Estimated by a model fitted to DFT

Compound  Space group  System  Functional  Remark  Result
HfZrO4  Pc  1NN complex of the I-on-O substitution with the La_Zr substitutional defect, an ordered alloy  estimated HSE06  shallow levels aren't counted  transition level for 0/-2 relative to the VBM 4.92 eV
zinc-blende CdTe  -  Li_Cd-Mn_Cd pair  estimated HSE06  -  binding energy of the pair in charge state -1 0.04 eV
wurtzite GaN  P63mc  Cl on N's site next to F on N's site  ML-predicted HSE06  -  binding energy of the neutral pair 0.82 eV
ZrO2  -  +2 state of Te_O with a neighbouring V_O, monoclinic  estimated r2SCAN  -  hopping barrier for long-range diffusion 2.7 eV
rutile SnO2  -  Ag_Sn-In_Sn pair  ML-HSE06  -  energy released by the reaction Ag_Sn(+1) + In_Sn(0) → Ag_Sn–In_Sn(+1) 0.61 eV
4H-SiC  -  nearest-neighbour configuration of Ga substituting for C and the C_Si substitutional defect  estimated HSE06  shallow levels aren't counted  transition level above valence band (0/-1) 1.59 eV
α-quartz SiO2  -  F on the O site next to interstitial K  ML-estimated HSE06  -  binding energy (positive if they attract) (Fermi level at mid-gap) -0.8 eV
diamond-cubic Ge  Fd-3m  Te_Ge substitution paired with interstitial F  estimated HSE06  -  binding energy in the neutral charge state 1.54 eV
wurtzite BeO  P63mc  Ga on Be's site next to Y on Be's site  ML-HSE06  -  defect-pair binding energy for Ga_Be(-1) + Y_Be(-1) → Ga_Be–Y_Be(-2) 1.71 eV
GaSb  F-43m  Ru_i in the +2 charge state, zinc-blende  ML-HSE06  -  kinetic barrier to long-range diffusion 1.09 eV
beta-Ga2O3  C2/m  Sn-on-Ga substitution adjacent to the Se_O substitutional defect  ML-HSE06  -  Fermi-level-dependent binding energy at mid-gap -0.17 eV
o-HfO2  Pca21  interstitial Cr atom and P occupying one O site on neighbouring sites  ML-estimated HSE06  shallow levels aren't counted  ε(0/-1) above the valence band maximum 4.07 eV
β-Si3N4  -  Li on Si's site next to a vacancy of N  ML-estimated HSE06  -  neutral-state association energy 5.32 eV
bixbyite In2O3  -  P on In's site next to interstitial Na  ML-predicted HSE06  shallow levels aren't counted  thermodynamic charge transition level (+2/+1) from the valence band 2.09 eV
wurtzite AlN  -  nearest-neighbor pair of a potassium atom occupying an aluminum site and a Hf_Al substitution  ML-HSE06  -  binding energy in the neutral charge state 4.17 eV
cubic BN  -  complex of Cd on the B site and Ti in place of one B atom  ML-predicted HSE06  shallow levels aren't counted  transition level below conduction band (0/-1) 1.22 eV
α-quartz GeO2  P3121  1NN complex of the V_O defect with substitutional Sn on the Ge site  ML-HSE06  shallow levels aren't counted  transition level above valence band (+2/0) 2.28 eV
θ-Al2O3  -  mobile interstitial Cr in the +2 charge state  surrogate r2SCAN  -  migration barrier 0.93 eV
ZB GaAs  -  complex of substitutional bromine on the arsenic sublattice and indium at a gallium site  ML-predicted HSE06  shallow levels aren't counted  transition level above valence band (+2/0) 0.97 eV
Y3Al5O12  Ia-3d  vacancy-mediated carbon diffusion, garnet, on O's site, paired with a vacancy of O, charge +2  estimated r2SCAN  -  long-range migration barrier 2.1 eV
Sc2O3  Ia-3  Te atom at an interstitial site with charge 0, bixbyite  surrogate HSE06  -  migration energy 1.28 eV
fluorite CaF2  -  Cl replacing a F atom paired with an extra, interstitial C atom  ML-estimated HSE06  -  charge-neutral pair binding energy 0.57 eV
zinc-blende AlAs  -  single Na interstitial directly beside Te occupying one As site  ML-predicted HSE06  shallow levels aren't counted  energy of the +2/0 transition above the valence band top 1.93 eV
bulk 2H-WS2  -  Ga on the W sublattice and Al occupying one W site side by side  estimated HSE06  shallow levels aren't counted  transition level above valence band (-3/-4) 1.44 eV